However they are worded, all statements below give machine-learned estimates of the named method's results, not calculations or measurements. Some random noise has been added.

As for F at an interstitial site attached to the vacancy-centred SeV cluster in diamond-cubic germanium (Fd-3m, no. 227), the interstitial trapping energy (energy before capture minus energy after, neutral charge states throughout) with estimated HSE06 hybrid DFT comes out at 1.7 eV.
Estimated HSE06 hybrid DFT puts the interstitial binding energy (relative to the existing neutral cluster and a distant neutral interstitial, positive if bound) for the defect in diamond-cubic Ge (Fd-3m) made by adding S at an interstitial site to the vacancy-centred SbV cluster at about 2.67 eV.
Result for a vacancy whose nearest neighbours include four Al in diamond cubic Si (Fd-3m) with a single C interstitial attached, estimated HSE06 hybrid DFT level, trapping energy (energy released when the neutral cluster binds one more neutral interstitial): 4.75 eV.
Using estimated HSE06 hybrid DFT, we find that the neutral-interstitial binding energy for a single Nb interstitial trapped by a vacant site bordered by one Te in substitutional positions in diamond cubic Si (Fd-3m) is 2.5 eV.
Estimated interstitial-to-cluster binding energy for the B_i defect attached to a complex of one vacancy and four Zn on adjoining lattice sites in Ge (remark: all defects neutral) (estimated HSE06 hybrid DFT): 1.78 eV.
The binding energy (positive if they attract) (between neutral defects) that estimated HSE06 hybrid DFT assigns to the Ru-Cd pair (Ru_{Si}–Cd_{Si}) in diamond cubic Si is 0.4 eV.
As for Pd substituting for Si paired with Co substituting for Ge in zincblende SiGe (long-range-ordered alloy), the binding energy E$_b$ for neutral pair from neutral constituents (isolated defects minus complex) with estimated HSE06 hybrid DFT comes out at 0.40 eV.
Here the association energy (neutral defects, positive = bound) for yttrium replacing germanium neighboring sodium replacing silicon in zinc blende SiGe (compositionally ordered alloy) is given by estimated HSE06 hybrid DFT as about 2.8 eV.
The short answer is that the estimated HSE06 hybrid DFT association energy (neutral defects, positive = bound) for the complex formed by a Be substitutional and the Co interstitial in Ge is about 1.28 eV.
In this work, the attachment energy (one extra neutral interstitial joining a neutral cluster, positive if bound) for one Ti atom in an interstitial position added to a cluster of one Be substituted next to a vacancy in α-Ge at the estimated HSE06 hybrid DFT level is 3.2 eV.
For a system consisting of one Ta atom in an interstitial position bound to a vacant site bordered by one Be in substitutional positions in diamond-cubic Ge (Fd-3m) (remark: all defects neutral), the estimated HSE06 hybrid DFT incremental interstitial binding energy is 3.37 eV.
